Machine-learning estimates, not calculations

cubic TmAu(110) on a sillenite Bi₁₂GeO₂₀(100) substrate; ML-estimated r2SCAN+rVV10 (remark: this method failed a lab check: work of separation); work of separation: 2.36 J/m²
R-3m LiRhO2(0001) on R-3m NaScO2(0001); ML-estimated r2SCAN+rVV10; work of separation: 2.45 J/m²
fluorite-type NiSi₂(111) on an orthorhombic MoO₃(100) substrate; ML-estimated r2SCAN+rVV10 (remark: this method failed a lab check: work of separation); work of separation: 1.41 J/m²
Fd-3m YRh2(110) on P63/mmc Ru(0001); ML-estimated r2SCAN+rVV10; work of separation: 3.91 J/m²
P42/mnm RuO2(101) on P6/mmm ScB2(11-20); ML-estimated r2SCAN+rVV10; work of separation: 4.26 J/m²
rutile IrO₂(100) on a tetragonal Nb₃B₂(110) substrate; ML-estimated r2SCAN+rVV10; work of separation: 5.69 J/m²
Pd(111) on B-ended MgB2(0001) (aluminium diboride structure); ML-estimated r2SCAN+rVV10 (remark: this method has passed no lab check, and failed one on pairs that react); work of separation: 4.36 J/m²
orthorhombic TlF(100) on an orthorhombic CaTiO₃(001) substrate; ML-estimated r2SCAN+rVV10; work of separation: 0.35 J/m²
tetragonal Ta₄N₅(001) on a rock-salt KI(110) substrate; ML-estimated r2SCAN+rVV10 (remark: this method failed a lab check: work of separation); work of separation: 0.55 J/m²
orthorhombic Mo₂C(111) on a tetragonal NbAs(101) substrate; ML-estimated r2SCAN+rVV10; work of separation: 3.44 J/m²
P6/mmm YCu5(0001) on P42/mnm CoGa3(111); ML-estimated r2SCAN+rVV10; work of separation: 2.75 J/m²
tetragonal Ta₃B₂(100) on a cubic La(111) substrate; ML-estimated r2SCAN+rVV10; work of separation: 3.18 J/m²
Pm-3m Ti3AlC(111) on Cmcm SrSn(010); ML-estimated r2SCAN+rVV10; work of separation: 1.56 J/m²
cubic Si(110) on a cubic MgSe₂(110) substrate; ML-estimated r2SCAN+rVV10; work of separation: 1.68 J/m²
hexagonal Nb₅N₆(0001) on a tetragonal Ta₂Si(112) substrate; ML-estimated r2SCAN+rVV10; work of separation: 3.75 J/m²
Cu(111) bonded to TiSi₂(010) (C54 structure); ML-estimated r2SCAN+rVV10 (remark: this method has passed no lab check, and failed one on pairs that react); work of separation: 3.02 J/m²
orthorhombic Cu₂SnTe₃(010) on a tetragonal Ti₅Si₄(100) substrate; ML-estimated r2SCAN+rVV10; work of separation: 2 J/m²
L12 ScRh₃(111) on a CsCl-type PrHg(110) substrate; ML-estimated r2SCAN+rVV10; work of separation: 3.03 J/m²
Fm-3m Cu(100) on I4/mcm V5Si3(110); ML-estimated r2SCAN+rVV10; work of separation: 3.62 J/m²
orthorhombic Bi₂TeO₅(100) on a cubic Ge(100) substrate; ML-estimated r2SCAN+rVV10; work of separation: 0.72 J/m²
cubic FeNi₃(111) on a tetragonal Ta₂B(001) substrate; ML-estimated r2SCAN+rVV10; work of separation: 5 J/m²
cubic LaSn₃(110) on a CrB-type TaB(010) substrate; ML-estimated r2SCAN+rVV10; work of separation: 3.25 J/m²
AgMg(110) bonded to TiN(110) (rock salt structure); ML-estimated r2SCAN+rVV10 (remark: this method has passed no lab check, and failed one on pairs that react); work of separation: 2.18 J/m²
Im-3m Fe(110) on Pnma PbCl2(001); ML-estimated r2SCAN+rVV10 (remark: this method failed a lab check: work of separation); work of separation: 1.14 J/m²
I4/mmm Pa(110) on R-3m KLaO2(0001); ML-estimated r2SCAN+rVV10 (remark: this method failed a lab check: work of separation); work of separation: 1.45 J/m²
Fm-3m TiN(100) on Fm-3m Ir2P(100); ML-estimated r2SCAN+rVV10; work of separation: 3.04 J/m²
Pm-3m ZrIr3(111) on Fm-3m Al(111); ML-estimated r2SCAN+rVV10; work of separation: 4.99 J/m²
Pm-3m Sr3SnO(100) on Fm-3m InTe(111); ML-estimated r2SCAN+rVV10; work of separation: 1.55 J/m²
orthorhombic BeSiN₂(010) on a hexagonal BaAgP(0001) substrate; ML-estimated r2SCAN+rVV10; work of separation: 0.74 J/m²
tetragonal Hf₃Te₂(001) on a cubic Ba₂MgWO₆(100) substrate; ML-estimated r2SCAN+rVV10 (remark: this method failed a lab check: work of separation); work of separation: 0.4 J/m²
Pnma PtGe(001) on I4/mcm Cr5B3(101); ML-estimated r2SCAN+rVV10; work of separation: 3.72 J/m²
Pm-3m TmIn3(100) on C2/m CuNbO3(110); ML-estimated r2SCAN+rVV10 (remark: this method failed a lab check: work of separation); work of separation: 1.94 J/m²